Machine-learned estimates follow: all values approximate what the named method would give, and none is a calculation or measurement. Some random noise has been added.

Property: defect-pair binding energy; system: a complex of Na at an interstitial site and a vacant N site at nearest-neighbour separation in wurtzite GaN (remark: all defects neutral); ML-estimated HSE06 value: 1.63 eV.
Note on the Hf-on-Ge substitution next to the N interstitial in germanium: pair stabilization energy (energy saved by combining two neutral defects into a neutral complex) with ML-estimated HSE06 is 2.2 eV.
Density functional theory with ML-estimated r2SCAN puts the energy of segregation (dopant at the optimal interface site minus dopant in the semiconductor) for a single F interstitial in the interfacial region of amorphous Y2Zr2O7/Si3Ge(001) (remark: an idealized interface; a learned potential made the glass) at about -1.9 eV.
Going by ML-estimated HSE06, the defect-defect binding energy for the nearest-neighbour configuration of one Ca atom in place of a host Cu atom and the Re_Cu substitutional defect in Cu2O (remark: all defects neutral) should be 0.83 eV.
We report the ML-estimated HSE06 binding energy of the added interstitial for interstitial Cl held at the Be2V complex in Si (Fd-3m) (remark: all defects neutral) as about 4.8 eV.
ML-estimated HSE06 puts the binding energy (cost of moving the two defects far apart, all species neutral) for the nearest-neighbour pair of one Re atom in place of a host Si atom and vanadium at an interstitial site in SiGe at 2.1 eV.
We consider a complex of substitutional vanadium on the Ga site and substitutional H on the As site at nearest-neighbour separation in In0.5Ga0.5As, with In and Ga in alternate (001) planes (the real alloy is mostly random), for which the ML-estimated HSE06 pairing energy (isolated neutral defects minus neutral pair, positive if bound) is about 0.5 eV.
For the relaxed separation work for the Ir(111)/rutile-type OsO2(110) interface with 3.3 atoms of Cl per square nanometre (remark: not checked against measurements), the ML-estimated r2SCAN value is 0.4 J/m2.
In ML-estimated HSE06, the pair dissociation energy (energy needed to split the neutral pair into isolated neutral defects) associated with Si substituting for O in the first coordination shell of Sb on the Sn sublattice in litharge-type SnO is 0.71 eV.
At the ML-estimated r2SCAN level, the relaxed interfacial work of separation for the In(101)/fluorite-type CeO2(111) interface with 6.7e14 B atoms per square centimetre (remark: not checked against measurements) is about 0.68 J/m².
